Properties predicted by machine learning for real and hypothetical materials

Crystal	Method	Remark	W<sub>sep</sub> [J m-2]
orthorhombic PtSi(101) deposited on rock-salt InTe(100)	ML-r2SCAN+rVV10	this method failed a lab check	1.32